Machine-learning estimates, not calculations

Compound	Space group	Case	Functional	Remark	Result
wurtzite AlN	P63mc	Fe_Al-Ga_Al complex	ML-estimated HSE06	shallow levels aren't counted	CBM-referenced depth of ε(+1/0) 5.16 eV
HfO2	Pca21	Re atom occupying a Hf site paired with a Sn_Hf substitution	estimated HSE06	shallow levels aren't counted	-3/-4 transition level relative to the CBM (downward) 0.84 eV